{"compound": "amorphous Al0.56Ca0.44O1.097N0.122", "method": "ML-r2SCAN with HSE06's shift", "remark": "a learned potential made the glass; this method failed a lab check", "estimated Tauc-plot optical bandgap [eV]": 4.65}
{"compound": "La2Sc3GaO9", "space_group": "P6_3/mmc, #194", "system": "temperature: 300", "method": "ML-r²SCAN", "r2SCAN-BTE orientationally averaged lattice thermal conductivity at 300 K in the isotopically pure limit [W/(m·K)]": 3.7}